Learned estimates of DFT results

C20H15N2OP (space group P-1) by ML-DFT-r2SCAN → average linear thermal expansivity at room temperature 21.5 ppm/K
Y₈GaAsSe₆ (space group Pn3̄) by ML-r2SCAN, quasi-harmonic to first order → r2SCAN-calculated average linear thermal expansivity at room temperature 11.0 ppm/K
Ba₂TcBi₈O₁₄ (space group P4/mmm) by ML-DFT-r2SCAN → average linear thermal expansivity at room temperature 11.2 ppm/K
FeAsO₄ (space group P2₁/c) by ML-r2SCAN, quasi-harmonic to first order → r2SCAN-calculated average linear thermal expansivity at room temperature 7.2 ppm/K
La6Mg4SiTe (space group Cmcm) by ML-r2SCAN, quasi-harmonic to first order → r2SCAN-calculated average linear thermal expansivity at room temperature 13.5 ppm/K
CeSiBO₅ (space group P4̄) by ML-r2SCAN+U → average linear thermal expansivity at room temperature 5.8 ppm/K
V₂MoO₆ (space group P4₂/mnm) by ML-r2SCAN, quasi-harmonic to first order → r2SCAN-calculated average linear thermal expansivity at room temperature 6.7 ppm/K
Fe₃Sn (space group P6₃/mmc) by ML-DFT-r2SCAN → average linear thermal expansivity at room temperature 15.2 ppm/K
Ta₈Tc (space group I4/mmm) by ML-DFT-r2SCAN → average linear thermal expansivity at room temperature 6.2 ppm/K
HfSn3O8 (space group P2/m) by ML-r2SCAN, quasi-harmonic to first order → r2SCAN-calculated average linear thermal expansivity at room temperature 3.3 ppm/K
CsTl2Sc3F12 (space group P21) by ML-DFT-r2SCAN → average linear thermal expansivity at room temperature 19.8 ppm/K
LuAlO₃ (space group C2/c) by ML-r2SCAN, quasi-harmonic to first order → r2SCAN-calculated average linear thermal expansivity at room temperature 6.0 ppm/K
Mg₄Si₄S₁₁O (space group R3̄m) by ML-r2SCAN, quasi-harmonic to first order → r2SCAN-calculated average linear thermal expansivity at room temperature 10.2 ppm/K
ZrBeB (space group P6̄m2) by ML-r2SCAN, quasi-harmonic to first order → r2SCAN-calculated average linear thermal expansivity at room temperature 6.4 ppm/K
La₂O₂Se (space group P3̄m1) by ML-DFT-r2SCAN → average linear thermal expansivity at room temperature 9.6 ppm/K
Pd₄Cu₃Ge (space group R3) by ML-r2SCAN, quasi-harmonic to first order → r2SCAN-calculated average linear thermal expansivity at room temperature 14.9 ppm/K
TbTaO₄ (space group C2/c) by ML-r2SCAN, quasi-harmonic to first order → r2SCAN-calculated average linear thermal expansivity at room temperature 8.6 ppm/K
RaLaCuO₂(BO₃) (space group P3) by ML-r2SCAN, quasi-harmonic to first order → r2SCAN-calculated average linear thermal expansivity at room temperature 11.7 ppm/K
NaC₃ (space group P3̄m1) by ML-r2SCAN+rVV10, quasi-harmonic to first order → r2SCAN-calculated average linear thermal expansivity at room temperature 22.8 ppm/K
Hf₅Al₉Mo₉N₄ (space group Pmmn) by ML-DFT-r2SCAN → average linear thermal expansivity at room temperature 6.9 ppm/K
Mn₂₈Ga₅Ni₁₆Sn₁₅ (space group C2/m) by ML-r2SCAN, quasi-harmonic to first order → r2SCAN-calculated average linear thermal expansivity at room temperature 15.8 ppm/K
LiTi₂N₃ (space group Cmcm) by ML-r2SCAN, quasi-harmonic to first order → r2SCAN-calculated average linear thermal expansivity at room temperature 8.6 ppm/K
Pd₃Ta₂Al₁₈ (space group Fd3̄m) by ML-DFT-r2SCAN → average linear thermal expansivity at room temperature 11.1 ppm/K
ZrVN (space group P4/nmm) by ML-r2SCAN, quasi-harmonic to first order → r2SCAN-calculated average linear thermal expansivity at room temperature 6.1 ppm/K
Li₃Cu₆Sb₂AsS₁₂ (space group I4̄2m) by ML-DFT-r2SCAN → average linear thermal expansivity at room temperature 11.6 ppm/K
Dy₈NP₆ (space group Fm3̄m) by ML-r2SCAN, quasi-harmonic to first order → r2SCAN-calculated average linear thermal expansivity at room temperature 8.5 ppm/K
HoN (space group Fm-3m) by ML-DFT-r2SCAN → average linear thermal expansivity at room temperature 8.6 ppm/K
Li₂PuGe₂ (space group I4/mmm) by ML-DFT-r2SCAN → average linear thermal expansivity at room temperature 19.1 ppm/K
W₄Zn₃ (space group P321) by ML-r2SCAN, quasi-harmonic to first order → r2SCAN-calculated average linear thermal expansivity at room temperature 7.9 ppm/K
ScMnP (space group Pnma) by ML-DFT-r2SCAN → average linear thermal expansivity at room temperature 11.6 ppm/K
PtBe4Al (space group P-6m2) by ML-DFT-r2SCAN → average linear thermal expansivity at room temperature 10.3 ppm/K
ScAsH₈C₆₀ (space group I222) by ML-r2SCAN, quasi-harmonic to first order → r2SCAN-calculated average linear thermal expansivity at room temperature 4.2 ppm/K